# Approximate values from a learned model

gold (Au), dilute-limit Y incorporation; ML-r²SCAN; solution enthalpy referenced to the pure solute element: -2.72 eV
rhombohedral Ba₄HfO₆ [R3̄c, #167]; ML-HSE06; predicted bandgap energy: 4.62 eV
MgAg on a ZnTe(001) substrate; ML-r²SCAN; areal energy density of the interface: 0.09 J/m2
trigonal SrMg₂Bi₂(0001)/rhombohedral Th₃N₄(0001); ML-r2SCAN+rVV10 with HSE06 band edges; E_v(SrMg₂Bi₂) - E_v(Th₃N₄): 1.39 eV
cubic La₂O₃(110)/orthorhombic InBr(110); ML-r2SCAN+rVV10 with HSE06 band edges; E_v(La₂O₃) - E_v(InBr): -2.45 eV
Ir(001) in contact with Si-terminated V₃Si(111); ML-r2SCAN+rVV10 (remark: this method failed a lab check); work of separation: 5.52 J/m2
monoclinic WO(AsO₄) [C2/c, #15]; ML-r2SCAN+U; rigidity modulus: 55 GPa
amorphous Sc0.6Y0.4O1.5 on monolayer MoS2; ML-r2SCAN with hybrid band edges (remark: a learned potential made the glass; this method failed a lab check); ΔE_c (Sc₀.₆Y₀.₄O₁.₅ minus MoS₂): 3.25 eV
VNi₂Ga on an AlN(0001) substrate; ML-r2SCAN with HSE06 band edges (remark: this method failed a lab check); electron injection barrier: 2.40 eV
amorphous In48Zn44Sn8 oxide; ML-r2SCAN+rVV10 (remark: a learned potential made the glass); formation energy per atom: -1.69 eV/atom
Al(001) in contact with Sr-terminated SrVO₃(001); ML-r2SCAN+rVV10 (remark: this method failed a lab check); work of separation: 1.10 J/m2
tetragonal Rb₄ZrS₄ [P4₂/nmc, #137]; ML-HSE06+D3; ΔH_f: -1.53 eV/atom
V₃Ir on a CdZnTe₂(001) substrate; ML-r²SCAN; areal energy density of the interface: 1.56 J/m2
orthorhombic CsAgSc₂Te₄ [Cmcm, #63]; ML-HSE06; predicted bandgap energy: 0.96 eV
LaTa4Ga2 [P42/mnm]; ML-r²SCAN; Drude plasma energy ħΩ_p: 3.12 eV
amorphous Si76B20Ir4 oxide; ML-r2SCAN+rVV10 (remark: a learned potential made the glass); dens.: 2.30 g/cm3